Surrogate-model predictions for real and hypothetical materials (not calculations):

With an ML model of the study of a defect (r2SCAN+rVV10, against HSE06's band edges), we obtain for the point defect Ni_Al in triclinic AgAlTeS (space group P-1, No. 2) (remark: further charges may be stable) a defect formation energy at mid-gap under the most favorable growth conditions of 1.08 eV.
Calculations on N on O's site in Ca11CdO12 (space group P4/mmm) (in the growth that favours it most) with ML-r2SCAN with HSE06 band edges (remark: further charges may be stable) yield a formation energy (EF = Eg/2) of 3.28 eV.
With an ML model of the study of a defect (r2SCAN, against HSE06's band edges), we obtain for Ta on Mo's site in MoO3 (space group P21/c) (remark: further charges may be stable) a defect formation energy at mid-gap under the most favorable growth conditions of 1.59 eV.
With ML-r2SCAN with HSE06 band edges, we obtain for the point defect Al_K in monoclinic KNbO3 (space group C2/c, No. 15) (in the growth environment that most promotes this defect) (remark: further charges may be stable) a formation energy (EF = Eg/2) of 0.09 eV.
With ML-r2SCAN with HSE06 band edges, we obtain for Sb on Sn's site in Mg2SnSiP4 (space group I-4) (in the growth that favours it most) (remark: further charges may be stable) a formation energy (EF = Eg/2) of 0.98 eV.
With ML-r2SCAN with HSE06 band edges, we obtain for the point defect Si_Ga in rhombohedral InGaO3 (space group R-3, No. 148) (in the growth environment that most promotes this defect) (remark: further charges may be stable) a formation energy (EF = Eg/2) of -0.66 eV.
With ML-r2SCAN with HSE06 band edges, we obtain for the point defect Cl_N in tetragonal CaZrN2 (space group P4/nmm, No. 129) (in the growth environment that most promotes this defect) (remark: further charges may be stable) a formation energy (EF = Eg/2) of 0.54 eV.
With ML-r2SCAN with HSE06 band edges, we obtain for Pr on Cu's site in Ca2CuZn2P3 (space group P63/mmc) (in the growth that favours it most) (remark: further charges may be stable) a formation energy (EF = Eg/2) of 4.01 eV.